Wherever a method is named below, the value is a machine-learned estimate of what it would give, not a calculation or measurement. Some random noise has been added.

Within ML-estimated HSE06, the pair binding energy (neutral charge states, negative if unbound) for La substituting for Ca with W occupying one Ca site as its nearest neighbour in CaF2 (Fm-3m) comes to about 0.42 eV.
System: the first-neighbour pair formed by the Na-on-W substitution and one vanadium atom adsorbed on the sheet in monolayer WS2; functional: ML-estimated HSE06; pair binding energy (neutral charge states, negative if unbound): 2.6 eV.
Turning to the nearest-neighbour configuration of a single W interstitial and an extra Cl atom between lattice sites in zinc-blende BAs (remark: all defects neutral), the ML-estimated HSE06 defect-pair binding energy amounts to 1.3 eV.
Applied to rhombohedral LaAlO3 with the Co_Al substitutional defect sitting right next to the Bi_La substitutional defect, ML-estimated HSE06 gives the defect binding energy (pair and separate parts all uncharged, positive means bound) as 0.50 eV.
